formula & symmetry & method & result \\
\hline
orthorhombic Bi$_{2}$Na$_{8}$Se & Immm, #71 & ML-r²SCAN shifted to the HSE06 gap & predicted onset above band gap 0.276 eV \\
monoclinic NaRb$_{2}$BP$_{2}$ & C2/m, #12 & ML-r²SCAN and r²SCAN+rVV10 & highest polar longitudinal frequency 1160 cm-1 \\
In2Mo4O15 & P21/c & ML-HSE06 hybrid DFT & reflectance below the gap 0.081 \\
tetragonal Ir$_{9}$Mo$_{8}$Co$_{3}$N$_{4}$ & P4$_{2}$/mcm, #132 & ML-r2SCAN meta-GGA & largest spin moment within a sphere 1.83 μB \\